# Output of a DFT surrogate for known or invented materials (not first-principles results)

ML-DFT (r2SCAN) run on niobium disilicide in Fddd, neutral Si vacancy, silicon chemical potential at its upper limit finished: ΔE_f = 2.1 eV
ML-r²SCAN+rVV10 with HSE06 band edges run on SmSF(001) [P4/nmm]/PbZrO3(100) [Pbam], fit 3 (remark: 4f levels left out) finished: valence band step from PbZrO3 to SmSF = -0.8 eV
ML-RPBE run on LiPr2Pd2(110) surface in P4/mbm finished: RPBE ΔE_ads(*C) = 2.6 eV
ML-DFT (r2SCAN) run on HfIr3/GaSb(001) contact finished: interfacial energy = 0.9 J/m²
ML-hybrid DFT (HSE06) run on Rb2MgGeTe4 in C2 finished: predicted band gap = 1.7 eV
ML-DFT (r2SCAN) run on Cd4SnAs2Se3 in I-4m2 finished: CBM effective mass = 0.06 m_e
ML-DFT (r2SCAN) run on NbV2 in P63/mmc, (10-12) surface finished: E_vac − E_F = 3.9 eV
ML-DFT (r2SCAN) run on Cs2Rh2Cu4P5 in I4/mmm finished: room-temperature resistivity = 32 micro-ohm cm